Estimates, from a fitted model

For each compound: ML-estimated linear thermal expansion coefficient [10⁻⁶ K⁻¹]; ML-estimated formation enthalpy [eV atom⁻¹]; ML-estimated rigidity modulus [GPa]; ML-estimated Debye temperature [K]
P3Se8 = 20.7, -0.07, 9.5, 163
EuCo13 = 11.2, -0.02, 71, 391
TbTl2Pd2 = 16.3, -0.59, 25.8, 169
K2LiAl3F12 = 17.5, -3.71, 34.7, 486
CdZn4OTe4 = 8.8, -0.71, 21.5, 212
zirconium monogermanide = 9.9, -0.92, 75, 416
scandium triiodide = 24.7, -1.40, 9.2, 134
AlBe13 = 10.5, -0.04, 131, 1167
Pd0.19Rh0.81 = 9.0, 0.02, 123, 443
Li3BSb2 = 19.8, -0.34, 17.8, 251
Lu1.95Yb0.05O3 = 7.8, -3.92, 74, 389
Ag7NbTe6 [Pna21] = 16.5, -0.20, 12.0, 144
CaP2Ag = 14.3, -0.66, 37.4, 325
Ca5Mn6Cd3O20 = 10.8, -2.29, 79, 507
SnC = 4.3, 0.49, 97, 465
ScFeZr2N2 = 8.7, -1.37, 100, 488
Li6Fe2PtO7 = 16.3, -1.87, 53, 496
GaH10AsN2 = 25.1, -0.18, 7.8, 276
Mn0.54Zn0.46O = 10.1, -1.94, 54, 464
K3Ti2BiSe2S5 = 21.2, -1.28, 15.4, 208
CeGeO4 = 5.9, -2.84, 64, 438
TeO = 18.3, -0.81, 24.0, 221
LiNa0.15Ag2.85O2 [Ibam] = 18.9, -0.69, 19.2, 215
KV2O4 = 15.7, -2.51, 44.5, 455